KTa₀.₂₅Nb₀.₇₅O₃/KNbO₃ interface, strained to KNbO₃ (001) / an ML model of a dielectric-dependent hybrid + spin-orbit coupling (remark: this method failed a lab check) / valence band discontinuity ΔE_v (positive if higher in KTa₀.₂₅Nb₀.₇₅O₃): -0.04 eV
PbTiO₃/LaAlO₃ interface, strained to Sr₀.₅Pb₀.₅Hf₀.₅Sn₀.₅O₃ (001) / an ML model of a dielectric-dependent hybrid + spin-orbit coupling (remark: this method failed a lab check) / valence band discontinuity ΔE_v (positive if higher in PbTiO₃): 0.95 eV